Within ML-r2SCAN with HSE06 band edges, the H interstitial in orthorhombic BaP10 in Cmc21 (growth conditions giving the lowest defect formation energy) (remark: further charges may be stable) is found to have a formation energy with the Fermi level at midgap of 1.0 eV.
Within ML-PBEsol, orthorhombic ScSiB in Cmcm is found to have an electrical resistivity at 300 K of 12 μΩ-cm.
hexagonal Sc2Si2S in P-6m2 was studied in ML-r2SCAN, where its B0 equals 98 GPa.
Within ML-r2SCAN, the (10-11) face of NASICON-type NaSn2(PO4)3 in R-3c is found to have a surface formation energy of 1.2 J m⁻².
Within an ML model of a dielectric-dependent hybrid+SOC, the β-AlGaO3/β-In0.5Al0.5GaO3 heterojunction, (010) orientation, at the in-plane lattice constant of β-Al0.75In0.5Ga0.75O3 (remark: this method failed a lab check) is found to have a barrier height for electrons going from the first layer to the second layer of -1.1 eV.
The (11-20) face of rhombohedral Sc(H2AsO4)3 in R3c was studied in ML-r2SCAN+rVV10, where its ionization potential equals 7.6 eV.
The (130) surface of Sr23CaSn4O32 in Cmmm was studied in ML-r2SCAN, where its surface formation energy equals 0.7 J m⁻².
Within ML-r2SCAN, hexagonal ZrTiIn in P63/mmc is found to have a shear modulus of elasticity of 56 GPa.
Within ML-r2SCAN, the (100) face of monoclinic Au8GaSi2 in C2/m is found to have an electron work function of 4.8 eV.
Fe on GaSb(001) was studied in ML-r2SCAN, where its interface energy per unit area equals 3.3 J m⁻².
Within an ML model of a learned potential, amorphous 51TiO2·49SiO2 is found to have a mass density of 3.0 g/cc.
Within ML-HSE06+SOC, In0.9375Al0.0625As0.6875Sb0.3125/In0.5Ga0.5As0.875P0.125 on InP0.625Sb0.375(001) (remark: this method failed a lab check) is found to have a barrier height for electrons going from the first layer to the second layer of 0.0 eV.
The (100) face of orthorhombic SrCu2Te2 in Pnma was studied in ML-r2SCAN+rVV10, where its ionization potential equals 3.7 eV.
Within ML-r2SCAN, Cd on amorphous Al2O3 (remark: a learned potential made the glass; this method failed a lab check) is found to have an effective work function of 3.8 eV.
The (01-12) surface of Ta7NbV2W2 in R-3 was studied in ML-r2SCAN, where its electron work function equals 4.1 eV.
Within ML-r2SCAN+rVV10, the cubic ThSe (100)/rhombohedral GeSb2Te4 (0001) interface (remark: this method failed a lab check) is found to have an interface separation energy of 0.9 J m⁻².